Estimates for ideal, clean interfaces

ML-predicted r²SCAN+rVV10 predicts that the hexagonal Hf2S(0001)/α-Al(100) interface has an ideal work of separation of 3.65 J m-2.
ML-predicted r²SCAN+rVV10 predicts that the tetragonal BaNb7O9(001)/hexagonal WC(11-20) interface has an ideal work of separation of 1.79 J m-2.